Estimates, from a fitted model

# ML-estimated characteristic Debye temperature [kelvin]; ML-estimated formation energy [eV/at.]; ML-estimated thermal conductivity [W/(m K)]; ML-estimated modulus of compression [gigapascals]
P4/mmm TlSbPd5: 255, -0.37, 34.2, 134
Nb7.6Fe5.4: 394, -0.08, 9.0, 205
CeNbO: 292, -2.04, 11.2, 119
LuNi: 231, -0.44, 36.0, 92
HoSb9W4: 276, -0.14, 5.2, 114
I4/mmm HoOs2Ge2: 262, -0.46, 12.4, 162
MgPd1.25Sb0.99Li0.01: 273, -0.68, 28.7, 90
BaFe2Si2: 355, -0.36, 3.68, 71
DyCuP2: 321, -0.96, 23.6, 108
Hf0.3Fe0.7: 383, -0.26, 16.1, 162
Nb0.75Ti0.25C: 824, -0.81, 45.5, 288
CrSeBr: 213, -0.86, 3.70, 19.3
La3Ni2B1.9Al0.1N2.9: 326, -1.13, 14.3, 135
CaPdSb: 254, -0.96, 22.3, 73
TmAu4: 190, -0.57, 45.6, 130
ScCrGe3: 330, -0.43, 5.2, 100
YbNi2Pb (Fm-3m, no. 225): 187, -0.33, 18.0, 104
BaNd2MgO5: 405, -3.42, 1.94, 120
ScCu4Au: 298, -0.31, 31.5, 142
TiSn3Se4O16: 329, -1.51, 1.82, 42.9
LuV6Ge6: 505, -0.44, 5.01, 156
LuGaPt: 214, -1.07, 17.4, 128
NbRh2Sn: 275, -0.53, 10.8, 198
MgScNb (Im-3m, no. 229): 325, -0.03, 18.9, 73
Ag3In3Sb4: 175, -0.07, 1.36, 53
DyP3Si: 364, -0.83, 2.86, 78
Ce(Bi3Ru)4: 171, -0.13, 0.87, 75
PtSb1.5Sn0.5 (Pnnm, no. 58): 249, -0.48, 3.11, 123
F-43m ZnTiSc2Sb2: 316, -0.78, 9.3, 82
ZrTa: 164, -0.04, 17.9, 128
Hf2Cr2Re2P3: 383, -0.77, 6.5, 216
Ca2Si3 (I-43d, no. 220): 453, -0.43, 10.7, 62